Machine-learning estimates, not calculations

Formula	Space group	Case	Functional	Remark	Result
aluminum nitride (AlN)	-	As–As complex (As_N–As_N)	ML-predicted HSE	shallow levels aren't counted	transition level above valence band (+2/+1) 1.8 eV
InP	F-43m	Y migration by the interstitial mechanism, zinc-blende, charge +3	surrogate r²SCAN	-	migration barrier 1.62 eV
α-quartz SiO2	P3221	interstitial Cu next to interstitial Fe	ML-predicted HSE	-	binding energy (positive if they attract) (between neutral defects) 1.29 eV
cuprite cuprous oxide	-	migration of the Pt interstitial, +1 charge state	surrogate r²SCAN	-	migration barrier 0.83 eV
wurtzite GaN	P63mc	Ba on Ga's site next to Zn on Ga's site	ML-estimated HSE	-	binding energy (positive if they attract) (Ba_Ga(-1) + Zn_Ga(-1) → Ba_Ga–Zn_Ga(-2)) -0.36 eV
silicon (Si)	-	diffusion of the Cr_Si-V_Si complex, +1 charge state	ML-r²SCAN	-	migration barrier 1.59 eV
HfZrO4	Pc	P on O's site next to W on Hf's site, an ordered alloy	estimated HSE	-	binding energy (positive if they attract) (P_O(-1) + W_Hf(-4) → P_O–W_Hf(-5)) 0.22 eV
monoclinic hafnium oxide	-	vanadium interstitial neighboring a Cu interstitial	ML-predicted HSE	-	binding energy (positive if they attract) (Fermi level at the host's own trapped hole's level) -1.49 eV